According to ML-r2SCAN with hybrid band edges, GaN covered by amorphous P₀.₈Mg₀.₂O₁.₅₄Er₀.₁₇ (remark: a learned potential made the glass; this method failed a lab check; 4f levels left out) has a conduction band discontinuity (P₀.₈Mg₀.₂O₁.₅₄Er₀.₁₇ relative to GaN) of 4.07 eV.